Machine-learning estimates, not calculations

Mg(0001)/NbSi2(0001) interface
functional: estimated r2SCAN+rVV10
remark: this method has passed no lab check, and failed one on pairs that react
work of separation: 2.07 J m-2

tetragonal Pd4Se(110)/cubic Ir(110) junction
functional: estimated r2SCAN+rVV10
work of separation: 4.65 J m-2

Cr(110)/Nb2C(01−12) interface
functional: estimated r2SCAN+rVV10
remark: this method has passed no lab check, and failed one on pairs that react
work of separation: 3.64 J m-2

hexagonal Ti(0001)/cubic CsF(100) junction
functional: estimated r2SCAN+rVV10
remark: this method failed a lab check: work of separation
work of separation: 0.7 J m-2

hexagonal Y5Ge3(0001)/rhombohedral Sb2Te2Se(0001) junction
functional: estimated r2SCAN+rVV10
remark: this method failed a lab check: work of separation
work of separation: 2.15 J m-2